Learned estimates of DFT results (not first-principles results)

Q: What does ML-r2SCAN shifted to the HSE06 gap + SOC give for Rb2In2Se3F2 in No. 12?
A: The Δn(λ → ∞) is 0.271.

Q: What does ML-r2SCAN+U+rVV10 shifted to the HSE06 gap give for RbBiCoF6 in No. 5?
A: The Δn(λ → ∞) is 0.042.

Task: estimate the ML-r2SCAN+rVV10 shifted to the HSE06 gap result for FrCs3Rb2Ac2I3Br9 in No. 14.
Answer: Δn(λ → ∞) 0.0139

Task: estimate the ML-r2SCAN+rVV10 shifted to the HSE06 gap result for CrSeI in No. 109.
Answer: Δn(λ → ∞) 0.117

Q: What does ML-r2SCAN+U+rVV10 shifted to the HSE06 gap give for KMnTlCl4 in No. 11?
A: The Δn(λ → ∞) is 0.040.

Q: What does ML-r2SCAN+rVV10 shifted to the HSE06 gap give for PS4F in No. 2?
A: The Δn(λ → ∞) is 0.39.

Q: What does ML-r2SCAN+U shifted to the HSE06 gap give for Pb2MnCrO6 in C2/m?
A: The Δn(λ → ∞) is 0.079.

Q: What does ML-r2SCAN shifted to the HSE06 gap give for Pr2SrO4(TeN2) in No. 2?
A: The Δn(λ → ∞) is 0.134.